Estimates for ideal, clean interfaces

ML-predicted r2SCAN+rVV10 gives cubic LaMg(100)/rhombohedral Sb(01-15) a work of separation of 2.33 J/m². ML-predicted r2SCAN+rVV10 gives Ni(111) bonded to WC-terminated ζ-Fe2N-structured W2C(110) (remark: this method has passed no lab check, and failed one on pairs that react) a work of separation of 4.15 J/m². ML-predicted r2SCAN+rVV10 gives Ca(111) on Ni2Si(210) (Co2Si structure) (remark: this method has passed no lab check, and failed one on pairs that react) a work of separation of 2.41 J/m². ML-predicted r2SCAN+rVV10 gives Im-3m Mo(110) on Pm-3n Nb3Au(111) a work of separation of 4.41 J/m². ML-predicted r2SCAN+rVV10 gives Ba(110) bonded to MgB-terminated aluminium diboride-structured MgB2(10−14) (remark: this method has passed no lab check, and failed one on pairs that react) a work of separation of 1.57 J/m². ML-predicted r2SCAN+rVV10 gives tetragonal VNi3(101)/cubic TaN(100) a work of separation of 4.15 J/m². ML-predicted r2SCAN+rVV10 gives hexagonal Pt2B(0001)/hexagonal MoN(11-20) a work of separation of 3.03 J/m². ML-predicted r2SCAN+rVV10 predicts that orthorhombic Zn2PN3(100)/rhombohedral NaNO3(10-11) has a work of separation of 0.59 J/m². ML-predicted r2SCAN+rVV10 gives tetragonal CuGaTe2(110)/tetragonal ZnSnAs2(110) a work of separation of 1.24 J/m². ML-predicted r2SCAN+rVV10 gives F-43m CdS(110) on P-4m2 AlInAs2(100) [zincblende (110)] a work of separation of 1.58 J/m². ML-predicted r2SCAN+rVV10 gives Be(0001) bonded to B-type pentoxide-structured Nb2O5(110) (remark: this method failed a lab check: a work of adhesion's change between two substrates) a work of separation of 1.1 J/m². ML-predicted r2SCAN+rVV10 predicts that TiAl(101) bonded to B-terminated aluminium diboride-structured YB2(0001) (remark: this method has passed no lab check, and failed one on pairs that react) has a work of separation of 5.78 J/m². ML-predicted r2SCAN+rVV10 gives Pd(001) on TiN(110) (rock salt structure) (remark: this method has passed no lab check, and failed one on pairs that react) a work of separation of 3.48 J/m². ML-predicted r2SCAN+rVV10 gives hexagonal Ti3Se4(10-10)/cubic Ta3Al2C(110) a work of separation of 2.21 J/m². ML-predicted r2SCAN+rVV10 gives Pca21 HfO2(100) on F-43m BeS(110) a work of separation of 0.91 J/m². ML-predicted r2SCAN+rVV10 predicts that hexagonal Ni3N(11-21)/cubic Au(110) has a work of separation of 2.74 J/m². ML-predicted r2SCAN+rVV10 gives hexagonal Sc5Ge3(0001)/monoclinic GdTaO4(010) (remark: this method failed a lab check: work of separation) a work of separation of 1.78 J/m². ML-predicted r2SCAN+rVV10 gives cubic NbC(100)/cubic BaZrO3(100) (remark: this method failed a lab check: work of separation) a work of separation of 1.04 J/m². ML-predicted r2SCAN+rVV10 predicts that cubic AuZn(110)/orthorhombic BaTiO3(100) (remark: this method failed a lab check: work of separation) has a work of separation of 1.04 J/m². ML-predicted r2SCAN+rVV10 gives orthorhombic Zn2SnO4(001) [spinel (100)]/cubic GaSb(100) a work of separation of 1.51 J/m². ML-predicted r2SCAN+rVV10 gives hexagonal Nb2GaC(0001)/orthorhombic YFeO3(110) (remark: this method failed a lab check: work of separation) a work of separation of 3.18 J/m². ML-predicted r2SCAN+rVV10 predicts that tetragonal Hf5Te4(110)/trigonal Ta2C(01-11) has a work of separation of 1.91 J/m². ML-predicted r2SCAN+rVV10 gives hexagonal RhTe(10-10)/orthorhombic Pt2Ge3(201) a work of separation of 1.47 J/m². ML-predicted r2SCAN+rVV10 predicts that hexagonal Be(0001)/tetragonal NiF2(100) (remark: this method failed a lab check: work of separation) has a work of separation of 0.66 J/m².